V3PPb3C2O15 (Imma), (110) surface, from the bulk band edges by ML-r²SCAN+U → ionization energy 6.01 eV
Ba3GaN3 (P63/m), (10-10) surface, from the bulk band edges by ML-HSE06 → ionization energy 2.61 eV
KNiF3 (Pm-3m), (110) surface, from the bulk band edges by ML-r²SCAN+U → ionization energy 8.14 eV
Ag4B2O5 (1 0 1) (Pnna), from the bulk band edges by ML-HSE06 → ionization energy 6.19 eV
LaAsSe3 (0 1 0) (Pna2_1), from the bulk band edges by ML-r²SCAN → ionization energy 5.19 eV
CaBeSi2C3 (0001) (P6_3/mmc), from the bulk band edges by ML-r²SCAN → ionization energy 2.07 eV
CoCrO3 (0001) (R-3), from the bulk band edges by ML-r²SCAN+U → ionization energy 5.18 eV
Si3P4 (Fd-3m), (100) surface, from the bulk band edges by ML-r²SCAN → ionization energy 5.46 eV
Al5MoO9 (10-11) (P-3), from the bulk band edges by ML-HSE06 → ionization energy 6.36 eV
SrMgSi (Pnma), (100) surface, from the bulk band edges by ML-HSE06 → ionization energy 1.90 eV
Sr6BeGa10O22 (R32), (0001) surface, from the bulk band edges by ML-r²SCAN+U → ionization energy 5.59 eV
Li2Mg3Ni4F19 (1 1 -1) (C2/c), from the bulk band edges by ML-r²SCAN+U → ionization energy 8.66 eV
Ag2CdGeTe4 (0 0 1) (I-42m), from the bulk band edges by ML-r²SCAN+rVV10 → ionization energy 4.81 eV
WSrF6 (0 1 0) (P-1), from the bulk band edges by ML-r²SCAN → ionization energy 5.97 eV
Na5Li2Sn5As9 (0 0 1) (Pm), from the bulk band edges by ML-r²SCAN → ionization energy 3.03 eV
LaNbO4 (C2/c), (110) surface, from the bulk band edges by ML-HSE06 → ionization energy 5.94 eV
Sm3GaO6 (Cmc21), (100) surface, from the bulk band edges by ML-HSE06 (remark: 4f levels left out) → ionization energy 5.26 eV
CaYAgS3 (1 1 0) (Cmcm), from the bulk band edges by ML-r²SCAN → ionization energy 5.41 eV
germanium monotelluride (1 0 0) (Pnma), from the bulk band edges by ML-HSE06 → ionization energy 4.51 eV
rubidium magnesium hydride (10-11) (R-3m), from the bulk band edges by ML-HSE06 → ionization energy 4.36 eV
Sb2AsSe2 (2 0 -1) (C2/m), from the bulk band edges by ML-HSE06 → ionization energy 4.43 eV
iron(III) oxide (0 0 1) (C2/m), from the bulk band edges by ML-r²SCAN → ionization energy 6.86 eV
BaSr3O4 (1 0 0) (Pm-3n), from the bulk band edges by ML-HSE06 → ionization energy 3.97 eV
Zr5Co2O12 (0 2 -1) (P1), from the bulk band edges by ML-HSE06 → ionization energy 6.47 eV